Formula, Space group, Functional, E_ZPE [meV per atom]
BeAl4S7, "Pmn21, no. 31", ML-r2SCAN+rVV10, 56.4
CdGeAsP, R3m, ML-r²SCAN, 33.8
Co7MoN4, P63/mmc, ML-r²SCAN, 58.1
SrNd6Nb2In10O30, "Pc, no. 7", ML-r²SCAN, 58.0
SrCrTeO6, "C2, no. 5", ML-r²SCAN, 71.0
ZnRh2C6, "Amm2, no. 38", ML-r²SCAN, 102
MgGe4Se5, "R-3m, no. 166", ML-r2SCAN+rVV10, 22.8
Mn3(AsO4)2, "P21/c, no. 14", ML-r2SCAN+U, 68.2
Fe2Mo3S6O2, "R3m, no. 160", ML-r2SCAN+U, 53.2
NaAcCr2O8, "I-4m2, no. 119", ML-r²SCAN, 70.1
CaPtH6, "P63mc, no. 186", ML-r²SCAN, 174
Ba2SiTe4, "P21/m, no. 11", ML-r2SCAN+rVV10, 21.4